These calculated values have been blurred a little, so none is exact

1. 4H-SiC, nearest-neighbor Cl_C–Ga_Si pair: approximate HSE transition level below conduction band (+1/0) 0.64 eV